Estimated by a model fitted to DFT

| Crystal | System | Theory | Remark | Result |
|---|---|---|---|---|
| monoclinic hafnium oxide | complex formed by a hafnium monovacancy and a lutetium-for-hafnium substitution | ML-predicted hybrid DFT (HSE06) | shallow levels aren't counted | ε(−1/−3) − E_v 2.18 eV |
| α-alumina | complex formed by a tantalum-for-aluminum substitution and a carbon-for-aluminum substitution | estimated hybrid DFT (HSE06) | shallow levels aren't counted | ε(−2/−3) − E_v 6.23 eV |
| 4H-silicon carbide | complex formed by the chromium interstitial and a nitrogen-for-carbon substitution | estimated hybrid DFT (HSE06) | shallow levels aren't counted | ε(+3/+2) − E_v 0.36 eV |